ML estimates for real and hypothetical materials (not simulated directly).

Task: estimate the ML model of a dielectric-dependent hybrid+SOC result for the junction between β-(Al0.75In0.25)2O3 and β-AlGaO3 grown on β-Al0.75In0.5Ga0.75O3(−201) (remark: this method failed a lab check).
Answer: CBM of the second layer relative to the first layer -0.3 eV

Task: estimate the ML-r2SCAN+rVV10 result for amorphous Al88Ag12 oxynitride with 31% N (remark: a learned potential made the glass).
Answer: ΔEf -2.4 eV/atom

Task: estimate the ML-r2SCAN result for K3(CO3)F (space group #167).
Answer: ΔEf -2.1 eV/atom

Task: estimate the ML-BEEF-vdW, on RPBE's structures result for Ti2Si2Ga(0 1 0) (space group #65).
Answer: E_ads of CO (BEEF-vdW) -1.0 eV

Q: What does ML-r2SCAN+rVV10 give for a-Ge35In17Si40Te8 (remark: a learned potential made the glass)?
A: The ΔEf is 0.1 eV/atom.

Task: estimate the ML-r2SCAN+rVV10 with HSE06 band edges result for Ibam Ti6Ge5(110) on I-4 ZnIn2Te4(100) (remark: this method failed a lab check).
Answer: ΦBn 0.8 eV

Task: estimate the ML-r2SCAN result for the Zr impurity in Ru at T = 500 K.
Answer: GB segregation free energy -0.7 eV

Q: What does ML-HSE06+SOC give for the junction between SiGe (40.625% Ge) and Ge grown on Si0.75Ge0.25(001) (remark: this method failed a lab check)?
A: The VBM of the first layer relative to the second layer is -0.6 eV.